These calculated values have been blurred a little, so none is exact

Calculations on a defect pair of H at an interstitial site and a substitutional Se impurity at the As site in ZB gallium monoarsenide with approximate HSE06 yield a binding energy (positive if they attract) (Fermi level at the valence band's top) of -0.24 eV.

Calculations on a defect pair of F at an interstitial site and a substitutional Zr impurity at the Hf site in m-hafnium(IV) oxide with approximate HSE06 (remark: Zr_Hf–F_i(+1) can rearrange into a lower defect; the host may rearrange around Zr_Hf–F_i(0); Zr_Hf–F_i can rearrange into a lower defect) yield a transition level above valence band (+1/0) of 0.94 eV.

With approximate HSE06, we obtain for a defect pair of a substitutional W impurity at the Hf site and a substitutional Sc impurity at the Hf site in monoclinic hafnium zirconate (HfZrO₄) (space group Pc) (ordered alloy structure) a binding energy (positive if they attract) (Sc_Hf(-1) + W_Hf(-1) → Sc_Hf–W_Hf(-2)) of -0.25 eV.

With approximate HSE06, we obtain for Be on In's site next to Cd on In's site in zinc-blende InP (space group F-43m) (remark: the host may rearrange around Be_In–Cd_In(0)) a transition level above valence band (0/-2) of 0.24 eV.

With approximate HSE06, we obtain for a defect pair of a substitutional N impurity at the O site and a substitutional N impurity at the O site in tetragonal zirconium(IV) silicate (ZrSiO₄) (space group I4₁/amd) a binding energy (positive if they attract) (N_O(0) + N_O(+1) → N_O–N_O(+1)) of 2.62 eV.

With approximate HSE06, we obtain for a defect pair of a substitutional Hf impurity at the Si site and a substitutional C impurity at the O site in alpha-quartz silicon(IV) oxide (space group P3₂21) (remark: C_O–Hf_Si(-1) has rearranged away from the named sites) a transition level above valence band (0/-1) of 4 eV.

With approximate HSE06, we obtain for Sc on Zr's site next to interstitial F in monoclinic ZrO2 (space group P21/c) (remark: Sc_Zr–F_i(0) can rearrange into a lower defect; the host may rearrange around Sc_Zr–F_i(0); Sc_Zr–F_i can rearrange into a lower defect) a transition level above valence band (0/-2) of 1.46 eV.

With approximate HSE06, we obtain for interstitial B (Bᵢ) diffusion in 3C-carborundum (+3 charge state) a migration barrier (in all three dimensions) of 3.38 eV.

With approximate HSE06, we obtain for a defect pair of H at an interstitial site and a substitutional Zn impurity at the Cu site in cuprite (red copper oxide) a transition level above valence band (0/-1) of 2.26 eV.

With approximate HSE06, we obtain for a defect pair of a substitutional Re impurity at the Mo site and a substitutional O impurity at the S site in 2H-moly disulfide (remark: at or just beyond a band edge in HSE06) a transition level above valence band (0/-1) of 1.03 eV.

With approximate HSE06, we obtain for Si migration by the interstitial mechanism in LaAlO3 (space group R-3c) (rhombohedral, charge 0) (remark: r2SCAN's barrier changed by -0.34 eV from the smaller supercell to the larger, so it may not be converged in the cell's size) a migration barrier (in all three dimensions) of 1.31 eV.

With approximate HSE06, we obtain for a defect pair of a substitutional P impurity at the N site and a substitutional Ca impurity at the Ga site in wurtzite gallium mononitride (remark: Ca_Ga–P_N can rearrange into a lower defect) a transition level above valence band (0/-1) of 1.16 eV.